These calculated values have been blurred a little, so none is exact

According to approximate DFT-HSE06, a pair made of the nitrogen self-interstitial and the nitrogen self-interstitial in GaN has a pairing energy (> 0 is attractive) for (N_i-N_i)^•• formed from N_i^• + N_i^• of 1.58 eV. At the approximate DFT-HSE06 level, a pair made of a substitutional arsenic atom and the chlorine interstitial in Si shows a pairing energy (> 0 is attractive) for neutral defects of 1.37 eV. At the approximate DFT-HSE06 level, a pair made of a scandium-on-hafnium substitution and an oxygen monovacancy in monoclinic HfO2 shows a pairing energy (> 0 is attractive) for (Sc_Hf-V_O)′′ formed from Sc_Hf′ + V_O′ of -0.28 eV. At the approximate DFT-HSE06 level, a pair made of a germanium-on-gallium substitution and a zinc-on-gallium substitution in β-Ga2O3 (space group C2/m, no. 12) shows a pairing energy (> 0 is attractive) for (Ge_Ga-Zn_Ga)^•• formed from Ge_Ga^• + Zn_Ga^• of -0.3 eV. At the approximate DFT-HSE06 level, a pair made of a gallium-on-aluminum substitution and an aluminum monovacancy in corundum (Al2O3) (remark: Ga_Al–v_Al can rearrange into a lower defect; v_Al can rearrange into a lower defect) shows a pairing energy (> 0 is attractive) for (Ga_Al-V_Al)′′ formed from Ga_Al^× + V_Al′′ of -0.03 eV.